# Properties predicted by machine learning for known or invented materials (not calculations)

1. Sn1 Y1 (#63): ML-DFT (r2SCAN) phonon contribution to the Helmholtz free energy (T = 50 K) 21.9 meV/atom
2. As2 La2 Mo1 O10 (#15): ML-r2SCAN+rVV10 cohesive energy 5.79 eV atom⁻¹
3. Ag1 C2 La3 Mg1 Y1 (#1): ML-DFT (r2SCAN) absorption cross section per unit volume of a small sphere in water from 700 to 1350 nm 7.27 μm²/μm³
4. Nb1 P2 Ti2 (#127): ML-DFT (r2SCAN) atomic volume 15.1 Å3/atom
5. Al1 Ba3 Ge1 Zn2 (#44): ML-DFT (r2SCAN) percentage of solar radiation absorbed by an opaque slab 52.7 %
6. Bi1 H4 Sb3 Sr2 (#115): ML-r2SCAN+rVV10 absorption cross section per unit volume of a small sphere in water from 700 to 1350 nm 6.22 μm²/μm³
7. Co8 Ir3 Mn2 Ni2 (#17): ML-DFT (r2SCAN) absorption cross section per unit volume of a small sphere in water from 700 to 1350 nm 3.61 μm²/μm³
8. Co3 In2 Zn1 (#123): ML-DFT (r2SCAN) characteristic Debye temperature Θ 364 K
9. CaHgAsBrF8 (R3m): ML-r2SCAN shifted to the HSE06 gap refractive-index anisotropy at 589 nm 0.140
10. Al1 Ge1 Pb4 Zn2 (#119): ML-DFT (r2SCAN) A^U 3.3
11. Ag14 Mg5 Pd1 Pt2 (#187): ML-DFT (r2SCAN) interconnect figure of merit ρλ 12.7 ×10⁻¹⁶ Ω m²
12. B2 Mg1 Ni1 O6 (#148): ML-DFT (r2SCAN) energy difference between the first and second conduction bands 0.11 eV